Values estimated by a neural network for possibly hypothetical materials (not first-principles results)

[ML-r2SCAN shifted to the HSE06 gap] NaMgBO3 (No. 194): estimated onset above band gap = 0.940 eV
[ML-r2SCAN shifted to the HSE06 gap] Ba6Ti12Sn3O37 (No. 9): estimated onset above band gap = 0.156 eV
[ML-r2SCAN+rVV10 shifted to the HSE06 gap] C7H16NPGe (No. 11): estimated onset above band gap = 0.085 eV
[ML-r2SCAN shifted to the HSE06 gap] Ca7CoN6 (No. 60): estimated onset above band gap = 0.073 eV
[ML-r2SCAN+U shifted to the HSE06 gap] TiMnZnGe3O10 (No. 36): estimated onset above band gap = 0.305 eV
[ML-r2SCAN+rVV10 shifted to the HSE06 gap] NH4Ga(HPO3)2 (P63mc): estimated onset above band gap = 0.812 eV
[ML-r2SCAN shifted to the HSE06 gap] Al(CH3ON)2(HCO2)3 (C2): estimated onset above band gap = 0.089 eV
[ML-r2SCAN+rVV10 shifted to the HSE06 gap] PdICl3 (No. 1): estimated onset above band gap = 0.130 eV